Surrogate-model predictions

monoclinic LaTaO₄(100) on a cubic RbCaF₃(110) substrate; ML-predicted r2SCAN+rVV10; work of separation: 0.82 J m⁻²
orthorhombic ZrGe(110) on a cubic LuMg(100) substrate; ML-predicted r2SCAN+rVV10; work of separation: 2.62 J m⁻²
P4/mmm Sr2Nb5O9(001) on F-43m ScPdSb(100); ML-predicted r2SCAN+rVV10 (remark: this method failed a lab check: work of separation); work of separation: 1.16 J m⁻²
cubic Co(100) on a cubic Rb₃AuO(100) substrate; ML-predicted r2SCAN+rVV10 (remark: this method failed a lab check: work of separation); work of separation: 0.84 J m⁻²
hexagonal LiO(0001) on a cubic ScN(100) substrate; ML-predicted r2SCAN+rVV10; work of separation: 1.14 J m⁻²
cubic Pd₁₃Te₃(100) on a cubic TiRe(110) substrate; ML-predicted r2SCAN+rVV10; work of separation: 4.29 J m⁻²
orthorhombic Ga(100) on a tetragonal HgI₂(001) substrate; ML-predicted r2SCAN+rVV10 (remark: this method failed a lab check: work of separation); work of separation: 0.34 J m⁻²
Al(001) coating on TiSi₂(010) (C54 type); ML-predicted r2SCAN+rVV10 (remark: this method has passed no lab check, and failed one on pairs that react); work of separation: 2.58 J m⁻²
cubic TaIr₃(111) on a hexagonal LaCu₂(0001) substrate; ML-predicted r2SCAN+rVV10; work of separation: 3.73 J m⁻²
cubic ScPd₃(100) on a tetragonal Ga₂AsP(100) [zincblende (110)] substrate; ML-predicted r2SCAN+rVV10 (remark: this method failed a lab check: work of separation); work of separation: 2.19 J m⁻²
rhombohedral RbLuS₂(0001) on a cubic ScF₃(110) substrate; ML-predicted r2SCAN+rVV10; work of separation: 0.31 J m⁻²
cubic NbO(100) on a cubic V₃Sn(100) substrate; ML-predicted r2SCAN+rVV10; work of separation: 4.29 J m⁻²